Estimates, from a fitted model

For each compound: ML-estimated elastic constant C11 [GPa]; ML-estimated highest phonon frequency [cm⁻¹]
Ta2CoTePb3O11: 130 850
Au0.95Ru0.05: 200 160
Li23Eu6: 17 300
K3LiCr2O8: 52 960
Au0.12Cu0.88: 180 240
K7Hg3Cl13: 29 270
hexagonal IrO12 (P6/mmm): 33 1400
SrGe6: 110 230